Estimates, from a fitted model

For each compound: ML-estimated lattice parameter [Å]; ML-estimated melting point [K]; ML-estimated highest zone-centre phonon frequency [wavenumbers]; ML-estimated atomic volume [Å³/atom]; ML-estimated rigidity modulus [GPa]
sodium tin vanadium fluoride (NaSnVF₆) (space group #102) = 6.35 865 590 14.5 17.6
Ta₃MnPt₆ intermetallic (space group #182) = 4.911 2095 220 15.7 106
ZnCd(SCAs)₄ (space group #82) = 11.66 682 1300 22 8.9
Ba₂CuTe₀.₃₄W₀.₆₆O₆ (space group #87) = 5.872 1820 820 13.6 54
YVGe3 (space group P63/mmc) = 6.130 1544 290 17.9 71
chromium copper chloride (Cr₇CuCl₁₂) (space group #148) = 9.78 871 370 22 12.4
ErPb₂Zn₂ intermetallic (space group #129) = 4.444 974 180 23 22.0
cadmium ruthenium silicide (CdRuSi) (space group #189) = 4.776 1416 400 15.7 71
magnesium platinum chloride (MgPtCl₆) (space group #148) = 6.59 688 380 23 13.7
cerium manganese silicide (Ce₂MnSi₂) (space group #127) = 7.79 1569 370 22 44.1
Ba2Fe3(AsO)2 (space group I4/mmm) = 4.018 1627 440 18.5 43.1
RbZn2Ni2F9 (space group R-3m) = 6.007 1298 570 12.9 34.3
Nb₂Mn₃Cu intermetallic (space group #194) = 4.763 1626 330 13.9 84
gadolinium bismuth oxide (Gd₃Bi₅O₁₂) (space group #217) = 11.32 1530 650 16.3 40.0
Fe₀.₅₇Cu₀.₀₃Mg₀.₃₈Mn₀.₀₂CO₃ (space group #167) = 4.934 1219 1500 9.7 52
barium iron vanadium oxide (Ba₁.₈Fe₁.₂VO₄.₈) (space group #140) = 6.189 1815 720 14.2 47.1
Ho3CN (space group Pm-3m) = 4.273 2238 490 18.1 79
barium niobium oxide (Ba₄Nb₂O₉) (space group #165) = 6.158 1947 790 17.5 34.7
DyBFe3 (space group Pm-3m) = 4.778 1594 550 13.1 72
Ca₂.₉₉Al₂Fe₀.₀₁Si₃H₀.₂₈O₁₂ (space group #230) = 12.86 1952 1100 10.3 108
terbium erbium scandium antimonide (Tb₀.₉Er₀.₁ScSb) (space group #129) = 4.313 2103 230 25 42.2
Al7Ni16Pd6 (space group Fm-3m) = 4.672 1512 330 12.2 68
barium ytterbium dysprosium oxide (Ba₃YbDy₃O₉) (space group #185) = 7.85 2419 640 16.4 58
Ba₄Zn₃B₄PtO₁₅ (space group #186) = 9.61 1535 1300 13.0 38.4
ErCr2B2 (space group I4/mmm) = 3.544 1986 660 12.1 99
ScCu₂Ga₂ intermetallic (space group #139) = 4.276 1243 270 15.6 46.4
Ba0.84Ca1.16C2O6 (space group R-3m) = 5.914 1370 1500 13.1 29.2
manganese copper tin sulfide (Mn₂.₂Cu₀.₈Sn₂S₂) (space group #166) = 4.639 1028 300 19.6 26.3
nickel platinum calcium fluoride (NiPt₀.₂Ca₀.₈F₆) (space group #148) = 5.340 817 620 13.0 18.0
potassium dysprosium oxide (KDyO₂) (space group #166) = 3.468 2238 470 16.1 54
InAs₃F₁₈ (space group #165) = 8.95 386 820 14.2 9.1
EuTeAl4Si2 (space group P4/mmm) = 4.398 1329 420 22 36.4